Surrogate-model predictions

crystal, space group, case, method, result
HfO2, Pca21, complex of Cd at a site normally held by Hf and one C atom in an interstitial position at nearest-neighbour separation, estimated HSE06, energy gain upon Cd_Hf(-2) + C_i(-2) → Cd_Hf–C_i(-4) -0.23 eV
α-BeO, -, N on O's site next to Zn on Be's site, surrogate HSE06, fixed-charge binding energy for N_O(+2) + Zn_Be(+1) → N_O–Zn_Be(+3) 0.04 eV
rhombohedral LaAlO3, -, Fe at an Al site next to a Fe_La substitution, estimated HSE06, defect-pair binding energy for Fe_Al(0) + Fe_La(-1) → Fe_Al–Fe_La(-1) 0.31 eV
C, Fd-3m, "interstitial C next to interstitial vanadium (V, which isn't a vacancy)", ML-estimated HSE06, "pairing energy (neutral pair from neutral constituents, positive = bound) 5.61 eV"
low quartz (SiO2), -, complex of one P atom in place of a host Si atom and the Li interstitial at nearest-neighbour separation, ML-HSE06, reaction energy gain for P_Si(-1) + Li_i(+1) → P_Si–Li_i(0) 2.1 eV
rutile TiO2, -, complex of Ca substituting for Ti and Sn at a Ti site, estimated HSE06, binding energy (positive if they attract) (Fermi level at the host's own trapped hole's level) 0.04 eV
β-Si3N4, -, Ag on Si's site next to As on N's site, estimated HSE06, complex binding energy with E_F at mid-gap 1.69 eV
zinc-blende InP, -, nearest-neighbour configuration of one N atom in an interstitial position and a single S atom replacing P, ML-predicted HSE06, binding energy associated with S_P(+1) + N_i(0) → S_P–N_i(+1) 0.03 eV
Ge-I, -, first-neighbour pair formed by the In-on-Ge substitution and the Pt-on-Ge substitution, surrogate HSE06, binding energy (positive if they attract) (Fermi level at the valence band's top) 0.7 eV
"SiGe, ordered as zinc blende (the real alloy is random)", -, O atom occupying a Si site next to Sn at a Ge site, surrogate HSE06, binding energy of the complex formed via O_Si(0) + Sn_Ge(0) → O_Si–Sn_Ge(0) 0.73 eV
HfSiO4, I41/amd, Ge on Si's site next to Si on Hf's site, estimated HSE06, binding energy associated with Ge_Si(0) + Si_Hf(-2) → Ge_Si–Si_Hf(-2) 0.55 eV
wurtzite GaN, -, interstitial vanadium next to substitutional As on the N site, ML-predicted HSE06, association energy for (As_N–vanadiumᵢ)• formed from As_N× + vanadiumᵢ• (isolated defects minus complex) 0.45 eV
monoclinic ZrO2, -, nearest-neighbour configuration of one Ba atom in place of a host Zr atom and the N_i defect, estimated HSE06, reaction energy gain for Ba_Zr(-2) + N_i(-1) → Ba_Zr–N_i(-3) 0.15 eV
hexagonal La2O3, -, 1NN complex of the Mo-on-La substitution with a single O vacancy, ML-estimated HSE06, "energy lowering upon pairing, Mo_La(+1) + v_O(+2) → Mo_La–v_O(+3) 0.23 eV"
zinc-blende CdTe, -, In replacing a Cd atom next to Zr at a Cd site, ML-HSE06, reaction energy gain for In_Cd(+1) + Zr_Cd(0) → In_Cd–Zr_Cd(+1) 0.11 eV
diamond cubic Si, Fd-3m, interstitial Cu beside Be substituting for Si, estimated HSE06, equilibrium binding energy at the valence band's top 1.14 eV
"crystalline InGaZnO4, with Ga and Zn ordered in rows", -, Ge_In-Si_Ga complex, estimated HSE06, binding energy (attraction positive) for Ge_In(+1) + Si_Ga(+1) → Ge_In–Si_Ga(+2) -0.28 eV
bulk 2H-WS2, -, one Ta atom in place of a host W atom next to a single Se atom replacing S, surrogate HSE06, pair binding energy at total charge -1 -0.06 eV
tetragonal SrTiO3, I4/mcm, nearest-neighbor pair of interstitial N and Sc in place of one Ti atom, ML-estimated HSE06, "energy lowering upon pairing, Sc_Ti(-1) + N_i(+1) → Sc_Ti–N_i(0) 0.08 eV"
HfZrO4, Pc, "substitutional Cu on the Hf site with Y on the Zr sublattice as its nearest neighbour, an ordered alloy", estimated HSE06, pair binding energy for a Fermi level at mid-gap -0.06 eV
rock-salt MgO, -, Be on Mg's site next to Y on Mg's site, ML-predicted HSE06, binding energy (positive if they attract) (Be_Mg(-1) + Y_Mg(0) → Be_Mg–Y_Mg(-1)) 1.06 eV
bixbyite In2O3, Ia-3, Zr substituting for In as a nearest neighbour of As occupying one In site, ML-HSE06, binding energy (positive if they attract) (As_In(+2) + Zr_In(+1) → As_In–Zr_In(+3)) -0.44 eV
Cu2O, Pn-3m, first-neighbour pair formed by an extra Cr atom between lattice sites and the Ga-on-O substitution, ML-HSE06, binding energy for Ga_O(-1) + Cr_i(0) → Ga_O–Cr_i(-1) 0.82 eV
α-Al2O3, -, complex of magnesium replacing an aluminum atom and a selenium atom occupying an oxygen site, ML-estimated HSE06, reaction energy gain for Mg_Al(-1) + Se_O(+2) → Mg_Al–Se_O(+1) 1.35 eV